Machine-learning estimates, not calculations

When the In-C pair (InAl–CO) in α-aluminum oxide is calculated with ML-estimated DFT-HSE06, the binding energy (positive if they attract) (C_O(+6) + In_Al(0) → C_O–In_Al(+6)) is 0.11 eV.

We ran ML-DFT-HSE06 on interstitial F next to interstitial Li in monoclinic HfO2 (space group P21/c) and found that its binding energy (positive if they attract) (F_i(-1) + Li_i(-1) → F_i–Li_i(-2)) is 0.16 eV.

We ran ML-predicted DFT-HSE06 on C migration by the interstitial mechanism in AlAs (space group F-43m) (zinc-blende, charge +2) and found that its migration barrier is 1.07 eV.

We ran surrogate DFT-r2SCAN on diffusion of the Hf_Be-V_Be complex in wurtzite beryllia (space group P6_3mc) (neutral charge state) and found that its migration barrier is 2.4 eV.

We ran ML-estimated DFT-HSE06 on the Hf-Cl pair (HfW–ClS) in 2H-tungsten disulphide (remark: shallow levels aren't counted) and found that its transition level above valence band (0/-1) is 0.1 eV.

We ran ML-estimated DFT-HSE06 on the O-K pair (OSi–KSi) in HfSiO4 (hafnium orthosilicate) (space group I4_1/amd) and found that its binding energy (positive if they attract) (K_Si(-2) + O_Si(0) → K_Si–O_Si(-2)) is 1.94 eV.

When the Si-Na pair (Si_i–Na_i) in Si (silicon) is calculated with ML-predicted DFT-HSE06 (remark: shallow levels aren't counted), the transition level above valence band (+1/0) is 0.64 eV.

When Hf on Ga's site next to Mo on Ga's site in β-Ga2O3 (space group C2/m) is calculated with surrogate DFT-HSE06, the binding energy (positive if they attract) (Fermi level at the conduction band's bottom) is 0.07 eV.